Estimated by a model fitted to DFT

| formula | functional | remark | result |
|---|---|---|---|
| hexagonal Tm(10-11) on an AuCu3-type TmIn3(110) substrate | ML-predicted r²SCAN+rVV10 | - | work of separation per unit area 2.5 J/m² |
| Fm-3m Cu(111) on F-43m TiPtSn(110) | ML-predicted r²SCAN+rVV10 | this method failed a lab check: work of separation | work of separation per unit area 3 J/m² |
| cubic BP(110) on an orthorhombic Sr2PdO3(001) substrate | ML-predicted r²SCAN+rVV10 | - | work of separation per unit area 0.6 J/m² |
| B20 PdGa(100) on a cubic BaO(100) substrate | ML-predicted r²SCAN+rVV10 | this method failed a lab check: work of separation | work of separation per unit area 0.9 J/m² |
| P-3m1 La2O2S(0001) on I41/amd TbAsO4(100) | ML-predicted r²SCAN+rVV10 | - | work of separation per unit area 1 J/m² |
| cubic V3Ge(111) on an α-Ga(001) substrate | ML-predicted r²SCAN+rVV10 | - | work of separation per unit area 3.5 J/m² |
| cubic Mo3Ge(100) on a MAX-phase Zr2InN(10-10) substrate | ML-predicted r²SCAN+rVV10 | - | work of separation per unit area 2.6 J/m² |
| cubic SrF2(110) on a defect chalcopyrite ZnAl2Te4(100) substrate | ML-predicted r²SCAN+rVV10 | - | work of separation per unit area 0.2 J/m² |
| tetragonal Ag2BaGeS4(100) on a cubic GaAs(111)A substrate | ML-predicted r²SCAN+rVV10 | - | work of separation per unit area 0.8 J/m² |
| tetragonal Nb5Si3(100) on a cubic YN(100) substrate | ML-predicted r²SCAN+rVV10 | this method failed a lab check: work of separation | work of separation per unit area 2.4 J/m² |
| cubic SrPd2(111) on a wurtzite-derived Zn2PN3(100) substrate | ML-predicted r²SCAN+rVV10 | this method failed a lab check: work of separation | work of separation per unit area 1.5 J/m² |
| Fm-3m TaC(100) on R-3m CuInO2(01-12) | ML-predicted r²SCAN+rVV10 | this method failed a lab check: work of separation | work of separation per unit area 2 J/m² |
| Cmce Ga(100) on P63/mmc TaS2(0001) | ML-predicted r²SCAN+rVV10 | - | work of separation per unit area 0.9 J/m² |
| WC-type ZrTe(10-10) on a cubic ZrN(100) substrate | ML-predicted r²SCAN+rVV10 | - | work of separation per unit area 1.1 J/m² |
| Os(0001) on Al-ended V2AlC(0001) (211 MAX structure) | ML-predicted r²SCAN+rVV10 | this method has passed no lab check, and failed one on pairs that react | interface separation energy 4.6 J/m² |
| orthorhombic TiSi(110) on a hexagonal Mg(10-11) substrate | ML-predicted r²SCAN+rVV10 | - | work of separation per unit area 1.8 J/m² |